Calculated results with some random noise added

approximate HSE06 predicts that the N_O-H_i complex in alpha-Al2O3 in R-3c has a thermodynamic charge transition level (0/-2) from the valence band of 6.92 eV. approximate HSE06 predicts that a C_N substitution next to O substituting for N in wurtzite AlN in P63mc has a binding energy of the pair in charge state 0 of 0.94 eV. approximate HSE06 predicts that a vacant Si site paired with the Ge_Si substitutional defect at nearest-neighbour distance in silicon has a transition level below conduction band (0/-1) of 0.87 eV. approximate r2SCAN predicts that Zr_B–V_B pair [-2] in zinc-blende BAs has an energy barrier for diffusion (excluding formation) (in all three dimensions) of 3.19 eV. approximate HSE06 gives interstitial H beside F replacing an O atom in α-quartz GeO2 a defect-pair binding energy for F_O(-1) + H_i(+1) → F_O–H_i(0) of 1.2 eV. approximate HSE06 gives a nearest-neighbor pair of a H atom at an interstitial site and P in place of one Ge atom in germanium a binding energy evaluated at the conduction band's bottom of 1.01 eV. approximate HSE06 gives Hf migration by the interstitial mechanism in WS2 in P63/mmc (bulk 2H, charge 0) (remark: In r2SCAN a form with the displaced host atom further from the guest, or the host further rearranged, lies up to 0.2 eV below the lowest compact form; If the spin changes on the way, to 2 unpaired electrons, the barrier in r2SCAN could be as low as 0.64 eV; If the spin changes on the way, to 2 unpaired electrons, the barrier in HSE06 could be as low as 0.69 eV) an activation energy for migration (within the (0 0 1) plane) of 1.13 eV. approximate HSE06 gives Sc substituting for Si in the first coordination shell of the H_i defect in 4H-SiC a 0/-2 ionization level above the VBM of 2.58 eV. approximate HSE06 gives Mg on Al's site next to a vacancy of O in rhombohedral LaAlO3 in R-3c a (0/-1) level measured from the valence band maximum of 4.04 eV. approximate HSE06 predicts that a missing O atom beside a Li_Mg substitution in periclase (MgO) has a binding energy (positive if they attract) (between neutral defects) of 3.86 eV. approximate HSE06 predicts that a missing Ga atom in cubic GaP (remark: v_Ga can rearrange into a lower defect) has an energy of the -1/-2 transition above the valence band top of 0.82 eV. approximate r2SCAN predicts that the Ca interstitial carrying total charge +2 in zircon, ZrSiO4 has a diffusion barrier (along [0 0 1]) of 0.02 eV. approximate HSE06 gives Mg at a Si site next to a N_O substitution in alpha-quartz SiO2 (remark: Mg_Si–N_O can rearrange into a lower defect; the host may rearrange around Mg_Si(+1); a lower state of Mg_Si(+1) may be missing) a pair binding energy (Mg_Si(+1) + N_O(+1) → Mg_Si–N_O(+2)) of 4.66 eV. approximate HSE06 gives the F_O-V_Ga complex in beta-Ga2O3 in C2/m (remark: v_Ga can rearrange into a lower defect) a binding energy for F_O(+1) + v_Ga(-1) → F_O–v_Ga(0) of 1.31 eV. approximate HSE06 hybrid DFT predicts that vanadium migration by the interstitial mechanism in ZnO in P63mc (wurtzite, charge +2, unpaired electrons: 3) (remark: In r2SCAN a form with the displaced host atom further from the guest, or the host further rearranged, lies up to 0.2 eV below the lowest compact form; At the lowest form or the saddle a carrier is only weakly bound, and spreads over much of the supercell) has a 2D migration barrier in the (0 0 1) plane of 0.56 eV. approximate r2SCAN predicts that N(As) diffusing via V(As), q = -1 in GaAs (zinc-blende) (remark: The lowest form's or the saddle's largest moves, in the smaller cell and then in HSE06, add up to over 0.8 Å, so HSE06's value is less sure) has a migration energy (in all three dimensions) of 1.88 eV. approximate HSE06 gives B on Sc moving with a neighbouring V_Sc in the -3 charge state in Sc2O3 (bixbyite) a migration enthalpy (in all three dimensions) of 2.56 eV. approximate HSE06 gives Ta occupying one Hf site adjacent to the O monovacancy in Hf0.5Zr0.5O2 in hafnia's polar orthorhombic form, with Hf and Zr in alternate (001) planes a complex binding energy for total charge 0 of 0.63 eV. approximate HSE06 predicts that the F interstitial as a nearest neighbour of the Y-on-Hf substitution in monoclinic HfO2 (remark: Y_Hf–F_i(0) can rearrange into a lower defect; the host may rearrange around Y_Hf–F_i(0); Y_Hf–F_i can rearrange into a lower defect; the host may rearrange around F_i(0); F_i can rearrange into a lower defect) has a binding energy for all-neutral constituents of 1.15 eV. approximate HSE06 predicts that the Ge_Si-Mg_Si complex in beta-Si3N4 (remark: Ge_Si–Mg_Si(-4) has rearranged away from the named sites; some electrons of Ge_Si–Mg_Si(-4) may be the host's own; Ge_Si–Mg_Si(-4) may not be converged) has a binding energy of the -4 complex of -1.44 eV. approximate HSE06 predicts that B on C's site next to B on C's site in diamond has a binding energy in the neutral charge state of 2.04 eV. approximate HSE06 predicts that a nearest-neighbor pair of Sn at an In site and Mg in place of one In atom in bixbyite In2O3 has a Fermi-level-dependent binding energy at mid-gap of 0.38 eV. approximate HSE06 predicts that B at a Si site paired with Si in place of one Hf atom in zircon-type HfSiO4 has a reaction energy gain for B_Si(-1) + Si_Hf(0) → B_Si–Si_Hf(-1) of 0.95 eV. approximate HSE06 gives the B_Si-V_O pair in Si2N2O in Cmc21 a binding energy of the neutral pair of 2.26 eV.